Estimates from a network trained on simulations for possibly hypothetical materials (not first-principles results).

1. Bi<sub>2</sub>OS<sub>2</sub>(001) on Lu<sub>2</sub>Si<sub>2</sub>O<sub>7</sub>(010): ML-r²SCAN+rVV10 (remark: this method failed a lab check) work of separation per unit area 0.7 J m⁻²
2. monolayer MoS<sub>2</sub> supported on Tl(10-10): ML-r²SCAN+rVV10 with HSE06 band edges (remark: this method failed a lab check) n-type barrier height 0.2 eV
3. SrCuZn2 (F-43m): ML-DFT-r2SCAN Drude plasma frequency 5.8 eV
4. tetragonal BrCNa<sub>2</sub> (I4/m, no. 87): ML-r²SCAN+D4 G 11 GPa
5. Co<sub>3</sub>Ni electrode on a-ZrO<sub>2</sub>: ML-DFT-r2SCAN (remark: a learned potential made the glass; this method failed a lab check) Φ<sub>m</sub>,eff 4.4 eV
6. Te<sub>0.37</sub>Si<sub>0.36</sub>Ag<sub>0.27</sub> glass: ML-r²SCAN+rVV10 (remark: a learned potential made the glass) volumetric mass density 5.7 g/cm3
7. Na(110) on CaGa<sub>4</sub>O<sub>7</sub>(100): ML-r²SCAN+rVV10 (remark: this method failed a lab check) work of separation per unit area 1.7 J m⁻²
8. (001)-oriented monoclinic Cu<sub>7</sub>In<sub>3</sub>Si<sub>4</sub> surface (C2/m, no. 12): ML-DFT-r2SCAN WF 4.3 eV
9. bilayer HfSiTe4: ML-r²SCAN+rVV10 (remark: this method failed a lab check) separation energy per unit area 0.34 J m⁻²
10. monolayer α-In<sub>2</sub>Se<sub>3</sub> (tetrahedral In down) supported on HfSiS: ML-r²SCAN+rVV10 work per unit area to rigidly separate the interface 0.3 J m⁻²
11. trigonal Br<sub>6</sub>CaCsU (P-31c, no. 163): ML-r²SCAN+U+rVV10 (remark: without LO-TO splitting) top zone-centre optical mode 213 cm^-1
12. rhombohedral Cu<sub>2</sub>LaSr (R3m, no. 160): ML-r²SCAN+rVV10 estimated VBM–CBM gap 0.0 eV
13. orthorhombic BaIn<sub>2</sub>SSe<sub>9</sub> (Cccm, no. 66): ML-r²SCAN+rVV10 electron effective mass 0.6 m_e
14. Zr<sub>0.66</sub>Ba<sub>0.34</sub>O<sub>1.66</sub> glass: ML-r²SCAN+rVV10 (remark: a learned potential made the glass) volumetric mass density 5.3 g/cm3
15. triclinic Cl<sub>3</sub>Cu<sub>3</sub>Li<sub>4</sub>NO<sub>4</sub>Zr (P1, no. 1): ML-r²SCAN, quasi-harmonic to first order mean linear thermal expansion coefficient at 300 K from r2SCAN 19 ×10⁻⁶ K⁻¹
16. ErH2 in contact with BP (001): ML-r²SCAN with HSE06 band edges (remark: this method failed a lab check; 4f levels left out) n-type barrier height 0.8 eV
17. Pb(111) on SrHfO<sub>3</sub>(001): ML-r²SCAN+rVV10 with HSE06 band edges n-type barrier height 2.1 eV
18. monoclinic CCl<sub>17</sub>W<sub>6</sub> (C2, no. 5), at 300 K: ML-r²SCAN+U+rVV10 isotopically pure lattice thermal conductivity 0.9 W/m·K
19. tetragonal ordered LiGe<sub>0.5</sub>Si<sub>0.5</sub>S<sub>2</sub> (I-42m, no. 121): ML-r²SCANh optical permittivity ε<sub>opt</sub> 5.7
20. β-Al<sub>0.75</sub>In<sub>0.5</sub>Ga<sub>0.75</sub>O<sub>3</sub>–β-Ga<sub>2</sub>O<sub>3</sub> heterointerface (substrate: β-Al<sub>1.25</sub>In<sub>0.5</sub>Ga<sub>0.25</sub>O<sub>3</sub>(010)): an ML model of a dielectric-dependent hybrid+SOC (remark: this method failed a lab check) CBO (β-Ga<sub>2</sub>O<sub>3</sub> relative to β-Al<sub>0.75</sub>In<sub>0.5</sub>Ga<sub>0.75</sub>O<sub>3</sub>) 0.0 eV
21. cubic Ga<sub>2</sub>Os<sub>2</sub>Yb (Im-3, no. 204): ML-DFT-r2SCAN Drude plasma frequency 2.5 eV
22. interface between NiBi<sub>2</sub> and Ge(111): ML-DFT-r2SCAN interfacial energy σ 0.3 J m⁻²
23. Cu2SnGeSb4 (I-42m), Cu migration by the vacancy mechanism, charge: 1, path: the easiest: ML-HSE06 on a learned potential's paths migration barrier 1.1 eV
24. Ir(001) on BAs(110): ML-r²SCAN+rVV10 with HSE06 band edges n-type barrier height 1.6 eV